ML estimates for possibly hypothetical materials (not first-principles results).

ML-r²SCAN+rVV10 gives the (100) InCd2LiTe4 surface in I-42m, tetragonal (from the bulk band edges) an IP of 5.81 eV.
ML-r²SCAN+rVV10 predicts that the rhombohedral GaF3(01-12)/orthorhombic Ag2GeO3(011) interface (remark: this method failed a lab check) has an interfacial work of separation of 0.95 J m⁻².
ML-r²SCAN+rVV10 with HSE06 band edges predicts that a Rh(111) contact to single-layer BiOI (remark: this method failed a lab check) has an n-type Schottky barrier height of -0.41 eV.
ML-r²SCAN+rVV10 with HSE06 band edges predicts that CuZn(110) on CaO(001) (rock salt structure) has an n-type Schottky barrier height of 2.93 eV.
ML-r2SCAN meta-GGA gives Rh and Ga on each other's sites in GaRh6Nb5 in Immm, orthorhombic (charge: 0) a defect formation energy E_form of a closely spaced antisite pair of 0.47 eV.
ML-HSE06 hybrid DFT predicts that Sr3La3CuO9 in P21 has an estimated band-gap energy of 2.59 eV.
ML-r2SCAN meta-GGA gives Al8Au2C3N3 in P21 a formation energy per atom of -0.72 eV atom⁻¹.
ML-r2SCAN meta-GGA predicts that Mg7SnTeS7 in F-43m has an average linear thermal expansion coefficient at 300 K of 7.1 ×10⁻⁶ K⁻¹.